Neural-network predictions for possibly hypothetical materials (not simulated directly):

Calculations on CeRhBi (F-43m) (at 300 K) with ML-r2SCAN+rVV10 yield a frequency below which heat is carried (50%) of 49.6 cm-1.

With ML-r²SCAN, we obtain for Sr2Ta2O7 (Imma) (at 300 K) a frequency below which heat is carried (50%) of 75.9 cm-1.